ML-r²SCAN+rVV10 gives monolayer SnS on Pb(111) a unrelaxed work of separation of 0.5 J/m².
ML-RPBE predicts that the (010) surface plane of Ba2Pt3Si5 in Ibam has an adsorption energy of H by RPBE of -0.2 eV.
ML-r²SCAN gives HfW2C3 in P-62c a bulk modulus of 337 GPa.
ML-HSE06 + SOC gives In0.0625Ga0.9375As0.75Sb0.25/AlP0.9375Sb0.0625 on InAs0.75Sb0.25(001) (remark: this method failed a lab check) an electron barrier from the first layer into the second of 0.2 eV.
ML-r²SCAN with HSE06 band edges predicts that a TiCu2Al/germanium(100) stack (remark: this method failed a lab check) has an electron barrier of 0.4 eV.
ML-r²SCAN+U predicts that the (0001) surface plane of Ba3Ca9N8 in R-3 has a surface energy of 0.5 J/m².
ML-r²SCAN predicts that β-CaP2O6 has an electronic permittivity of 2.5.
ML-r²SCAN+rVV10 with HSE06 band edges gives Pt3Sn(111) deposited on lanthanum oxyorthosilicate (100) an electron barrier of 3.4 eV.
an ML model of a learned potential predicts that amorphous S94Al6 oxide has a density of 2.9 g/cm³.
ML-r²SCAN predicts that a-HfO2 with a La3Ti metal gate, with 7 O/nm² at the interface (remark: a learned potential made the glass) has a unrelaxed work of separation of 3.4 J/m².
ML-r²SCAN+rVV10 with HSE06 band edges predicts that antimony(0001) deposited on scandium disilicate (110) has an electron barrier of 2.3 eV.
ML-r²SCAN predicts that Rb2CdGeS4 in I-42m has a formation energy of -1.0 eV per atom.